Rough figures, taken from calculations and perturbed at random.

Based on approximate r2SCAN, the segregation energy (from the interior of In0.25Ga0.75As) for P substituting for As at the In0.25Ga0.75As/GaAs(001) heterointerface (0.78×10¹⁴ per cm²) is estimated at -0.03 eV.
In the case of a N-on-B antisite next to H in an interstitial position in h-boron nitride, the transition level above valence band (+1/0) from approximate PBE0 is 2.83 eV.
Going by approximate r2SCAN, the upper bound on the migration barrier (in all three dimensions) for Cu interstitial migration in β-gallium oxide (charge state +1) should be about 2.30 eV.
The segregation energy per defect that approximate LDA (Quantum ESPRESSO, on a learned potential's structure, mesh ang: 32) assigns to a (10-12) grain boundary in Ru with S for its tight atom is about -2.08 eV.
Our approximate r2SCAN estimate of the transition level above valence band (-6/-7) for substitutional Mg on the Hf site next to substitutional Ta on the Hf site in polar orthorhombic hafnium oxide (Pca21, orthorhombic) (remark: some electrons of Mg_Hf–Ta_Hf(-6) may be the host's own; Mg_Hf–Ta_Hf(-6) may not be converged; some electrons of Mg_Hf–Ta_Hf(-7) may be the host's own; Mg_Hf–Ta_Hf(-7) may not be converged) is 5.0 eV.
We consider a Σ5(310) Mo grain boundary with C at interstitial sites 1 and 3, for which the approximate r2SCAN segregation energy per defect is about -1.49 eV.
If you need the binding energy (positive if they attract) (between neutral defects) for substitutional B on the Ga site next to substitutional Te on the As site in GaAs (gallium arsenide), approximate HSE06 gives about 0.3 eV.
Approximate HSE06 | a substitutional Ga dopant next to a substitutional Si dopant in Ge (germanium) | binding energy (positive if they attract) (Fermi level at the conduction band's bottom) | about -0.12 eV
We consider the La–vacancy pair moving on the Hf sublattice in monoclinic hafnium oxide (charge state -5), for which the approximate r2SCAN migration barrier (along [0 0 1]) is 3.42 eV.
The approximate HSE06 binding energy (positive if they attract) (between neutral defects) for Al on C's site next to interstitial H in C (Fd-3m) is about 3.09 eV.
The approximate r²SCAN+rVV10 with HSE06 band edges result for the hole barrier of the MgPd(110)/Ba2MgWO6(110) interface (remark: this method failed a lab check: a barrier's change between two metals on one substrate) is about 3.73 eV.
The predicted conduction offset (film less substrate) for a Cu3VSe4(100)/Ag2ZnSnS4(001) heterostructure, using approximate r²SCAN+rVV10 with HSE06 band edges, is about 0.67 eV.
The approximate HSE06 value of the segregation energy (from the interior of Si0.5Ge0.5) for Cu (interstitial) at the boundary between the Si0.5Ge0.5 layer and the underlying Si(111) (1.95×10¹⁴ per cm²) (remark: another sort of site lies lower; the alloy is an ordered stand-in) is about -0.2 eV.
For substitutional Mg on Ge or Si sites at the Ge/Si0.25Ge0.75(001) interface (0.79×10¹⁴ per cm²) (remark: the alloy is an ordered stand-in), the approximate r2SCAN segregation energy (from the interior of Si0.25Ge0.75) is -0.3 eV.
Our approximate r²SCAN (VASP, unrelaxed) estimate of the shift of the electron barrier for an amorphous Zr0.50Si0.50 contact on Si (sample 2) with Sb at void site 2 of the film, next to 4 Zr and 5 Si atoms is -0.1 eV.
For the migration barrier (in all three dimensions) of W interstitial migration in 3C-silicon carbide (charge state +1, unpaired electrons: 1), approximate r2SCAN yields about 1.1 eV.
Applied to substitutional S on the O site next to substitutional Sn on the Si site in α-quartz silica (P3221, trigonal), approximate PBE0 gives the binding energy (positive if they attract) (S_O(+1) + Sn_Si(0) → S_O–Sn_Si(+1)) as about 1.0 eV.
Note that the approximate r²SCAN+rVV10 with HSE06 band edges valence offset (film less substrate) for a CsAu(110)/Ca2Ta2O7(110) heterostructure is 1.4 eV.
